Estimates, from a fitted model

For each compound: ML-estimated Poisson's ratio; ML-estimated melting temperature [kelvin]
Lu8Mg24Ti5In3Co, 0.25, 1000
YGe5, 0.25, 920
B₂GeMo₅, 0.28, 2400
EuCr2Si2 [Pnma], 0.20, 1600
TaHg₀.₀₉₈N₀.₈₈₂, 0.29, 2500
La₂.₂₉Ho₀.₇₁NbO₇, 0.27, 2300
Cl₂Cr₂O₁₁S, 0.27, 420
NbZr4In4N [Fm-3m], 0.27, 1800
V₁.₉₇Ti₀.₀₃O₅, 0.28, 1000
Mn0.79Sn0.75Sb0.21Os2.25, 0.31, 1800
Pb₀.₂In₀.₈, 0.43, 400
Re0.3Zr0.7F [P63/mmc], 0.30, 1700
AlIr₉La₂, 0.35, 2100
I₄Se, 0.28, 380
IrO₃Tb, 0.34, 2100
Eu2Ge2S7, 0.28, 1200